Estimates, from a fitted model

For each compound: ML-estimated elastic constant C12 [GPa]; ML-estimated formation enthalpy [eV/atom]; ML-estimated thermal conductivity [W/(m K)]; ML-estimated Debye temperature [K]
Er4As3 = 35.4 -1.4 3.8 254
Re0.1Ir0.9 = 208 -0.07 90 408
Ag0.97Au0.03 = 92 0.00 360 224
TlIn0.9Al0.1Se2 = 15.2 -0.59 0.45 152
Mn12N5 = 65 -0.35 9 482
VFePt = 144 -0.33 13 355
Sn0.7Pb0.3 = 38.5 -0.02 24 154
DyS3 = 23.1 -1.5 3.2 264
Xe0.3Pd0.7 = 71 -0.11 30 186
Ti5SiNi2 = 91 -0.53 7.4 456
KSrF3 [Pm-3m] = 21.0 -3.7 3.0 336
Ni0.57V0.43 = 165 -0.16 16 418
cobalt trichloride (CoCl3) = 11.9 -0.9 1.9 228
K3Ge2Cl11 = 9.6 -1.6 1.0 186
La2EuMg3S7 = 41.0 -2.1 1.3 316
Mo0.08V0.92 = 129 -0.04 22 391